GaTiF6 [R-3, no. 148]
functional: ML-r2SCAN+U shifted to the HSE06 gap
birefringence in the long-wavelength limit: 0.006

HgCa2Cl6 [Immm, no. 71]
functional: ML-r2SCAN shifted to the HSE06 gap
birefringence in the long-wavelength limit: 0.026

Sn4Mg2Sr3Ba2O18 [P3, no. 143]
functional: ML-r2SCAN+rVV10 shifted to the HSE06 gap
birefringence in the long-wavelength limit: 0.08

S20H26N4O6 [P-1]
functional: ML-r2SCAN+rVV10 shifted to the HSE06 gap
birefringence in the long-wavelength limit: 0.20

Mg2BN2Cl [C2/c]
functional: ML-r2SCAN shifted to the HSE06 gap
birefringence in the long-wavelength limit: 0.15

TaCl5 [C2/m, no. 12]
functional: ML-r2SCAN+rVV10 shifted to the HSE06 gap
birefringence in the long-wavelength limit: 0.11

Cs4Ni3Br10 [Cmce]
functional: ML-r2SCAN+U shifted to the HSE06 gap
birefringence in the long-wavelength limit: 0.014

GdGaGeO5 [C2/c]
functional: ML-r2SCAN shifted to the HSE06 gap + SOC
birefringence in the long-wavelength limit: 0.05

Ba2BiGaO5 [Cmc21]
functional: ML-r2SCAN shifted to the HSE06 gap + SOC
birefringence in the long-wavelength limit: 0.08

Pb4Se3Br2 [C2/m, no. 12]
functional: ML-r2SCAN shifted to the HSE06 gap + SOC
birefringence in the long-wavelength limit: 0.4

In2Sr3As4 [C2/c, no. 15]
functional: ML-r2SCAN+rVV10 shifted to the HSE06 gap
birefringence in the long-wavelength limit: 0.16

CaZr2P2WO13 [P1]
functional: ML-r2SCAN shifted to the HSE06 gap
birefringence in the long-wavelength limit: 0.05

GaNiAgF6 [I-42m, no. 121]
functional: ML-r2SCAN+U shifted to the HSE06 gap
birefringence in the long-wavelength limit: 0.008

CdSrAsF [P4/nmm, no. 129]
functional: ML-r2SCAN shifted to the HSE06 gap
birefringence in the long-wavelength limit: 0.19

H20C22BrN11O2 [P21/c]
functional: ML-r2SCAN+rVV10 shifted to the HSE06 gap
birefringence in the long-wavelength limit: 0.4

Cu2Fe2InAlO8 [Cm, no. 8]
functional: ML-r2SCAN shifted to the HSE06 gap
birefringence in the long-wavelength limit: 0.10

RbH2Cl [Pmmn, no. 59]
functional: ML-r2SCAN+rVV10 shifted to the HSE06 gap
birefringence in the long-wavelength limit: 0.03

Al2CdSe4 [P-42m, no. 111]
functional: ML-r2SCAN shifted to the HSE06 gap
birefringence in the long-wavelength limit: 0.020

BaSiTeO6 [P312, no. 149]
functional: ML-r2SCAN shifted to the HSE06 gap
birefringence in the long-wavelength limit: 0.04

BiPO4 [P21/c]
functional: ML-r2SCAN shifted to the HSE06 gap
birefringence in the long-wavelength limit: 0.04

La2Sn2O7 [Cmc21]
functional: ML-r2SCAN shifted to the HSE06 gap
birefringence in the long-wavelength limit: 0.025

C6H4IN3 [P21/c]
functional: ML-r2SCAN+rVV10 shifted to the HSE06 gap
birefringence in the long-wavelength limit: 0.4

Ru12Hg2Zr9I4O48 [P-1, no. 2]
functional: ML-r2SCAN shifted to the HSE06 gap
birefringence in the long-wavelength limit: 0.3

SrSO4 [Cmcm]
functional: ML-r2SCAN shifted to the HSE06 gap
birefringence in the long-wavelength limit: 0.04